- Pm-3m TmIn3(100) on I-42d CuInTe2(001): ML-r²SCAN+rVV10 (remark: this method failed a lab check) interfacial work of separation 1.48 J/m²
- amorphous Nb95Ta5 oxide: ML-r²SCAN+rVV10 (remark: a learned potential made the glass) Young's modulus of elasticity 65 GPa